Calculated results with some random noise added

With approximate r2SCAN, we obtain for interstitial Fe (Feᵢ) diffusion in α-quartz GeO₂ (#152) (doubly positive, unpaired electrons: 4) a [0 0 1] migration barrier of 0.03 eV.